| crystal | symmetry | system | theory | remark | result |
|---|---|---|---|---|---|
| Cd6Ga3Cu3Sn2Te12S4 | I-4 | - | ML-r²SCAN | - | bulk modulus 43.8 GPa |
| film of AlN(112̄0) [P6₃mc] on SrCl₂(111) [Fm3̄m] | - | - | ML-r²SCAN+rVV10 with HSE06 band edges | - | VBO (film relative to the substrate) 1.32 eV |
| RhIr₆CoFe₄(103) | Immm, No. 71 | - | ML-r²SCAN | - | work function 4.80 eV |
| junction between GaN and Mg₀.₁₂₅Cd₀.₁₂₅Zn₀.₇₅O, coherently strained to (0001)-oriented Al₀.₁₈₇₅Ga₀.₈₁₂₅N | - | - | ML-HSE06+SOC | this method failed a lab check | CBO (second layer relative to the first layer) -0.55 eV |
| junction between KₓNa₁₋ₓNbO₃ (x = 0.5) and NaNbO₃, coherently strained to (001)-oriented Sr₀.₅Ca₀.₅HfO₃ | - | - | an ML model of a dielectric-dependent hybrid+SOC | this method failed a lab check | VBO (first layer relative to the second layer) 0.05 eV |
| Fm-3m Ag(111) on Pnma BeAl2O4(101), fit 2 | - | - | ML-r²SCAN+rVV10 | this method failed a lab check | separation work 0.90 J m⁻² |
| Mo₆CuTe₆(100) | C2, No. 5 | - | ML-r²SCAN+rVV10 | - | work function 5.08 eV |
| amorphous Si39Al30Ti26Ta5 oxynitride with 7% N | - | - | an ML model of a learned potential | - | mass density 3.14 g cm⁻³ |
| GdKTe₂ | R3̄m, No. 166 | - | ML-r²SCAN+rVV10 | - | conduction-band effective mass 0.61 mₑ |
| VRu2Zn | Pmmn | - | ML-r²SCAN | - | ħω_p 3.85 eV |
| Au₂Li₃KS₃ | P4/nmm, No. 129 | - | ML-r²SCAN+rVV10 | - | isotropic average of the lattice thermal conductivity tensor at 300 K without isotopic disorder (phonon Boltzmann equation, r2SCAN meta-GGA) 1.60 W/m-K |
| SrCu4Sn2 | I4/mcm | (100) surface | ML-r²SCAN | - | r²SCAN ΔE_ads(H) -0.13 eV |
| RaBPO₅ | P3₂21, No. 154 | - | ML-QSGW | - | predicted VBM–CBM gap 10.11 eV |
| In₅OsB₆O₁₈ | P3̄, No. 147 | - | ML-r²SCAN | - | static dielectric constant 9.8 |
| non-crystalline TeO₂-Lu₂O₃-GeO₂ (29 mol% Lu₂O₃ and 6.5 mol% GeO₂, balance TeO₂) | - | - | ML-r²SCAN | a learned potential made the glass | static dielectric constant 14.8 |
| Sb₃Ti deposited on a-ZrO₂ | - | - | ML-r²SCAN | a learned potential made the glass; this method failed a lab check | effective work function 4.30 eV |